tetragonal MgGeN₂ (magnesium germanium nitride) (I4̄2d), Ge_N center; ML-r2SCAN with HSE06 band edges (remark: further charges may be stable); charge-state transition level (+1/0) under the CBM 2.35 eV
orthorhombic ZnGaON (Pca2₁), Cl_O center; ML-HSE (remark: further charges may be stable); charge-state transition level (+1/0) under the CBM 0.01 eV
tetragonal SrBe₂N₂ (I4/mcm), vanadium substitutional on Sr; ML-r2SCAN with HSE06 band edges (remark: further charges may be stable); charge-state transition level (+1/0) under the CBM 1.31 eV
orthorhombic LaVO₄ (lanthanum vanadate) (Cmcm), Zr_La center; ML-DD-RSH-CAM (remark: further charges may be stable); charge-state transition level (+1/0) under the CBM 1.66 eV
monoclinic CaZrSi₂O₇ (C2), F_O center; ML-r2SCAN with HSE06 band edges (remark: further charges may be stable); charge-state transition level (+1/0) under the CBM 1.29 eV
tetragonal Ba₄Zr₃Ir₂O₁₆ (P4₂/mnm), Hᵢ center; ML-HSE (remark: further charges may be stable); charge-state transition level (+1/0) under the CBM 0.25 eV
monoclinic Fr₄RaCu₂RhO₇ (C2), Hᵢ center; ML-DD-RSH-CAM (remark: further charges may be stable); charge-state transition level (+1/0) under the CBM 1.13 eV
Sr4N2S (Cmcm), interstitial H; ML-HSE (remark: further charges may be stable); charge-state transition level (+1/0) under the CBM 0.06 eV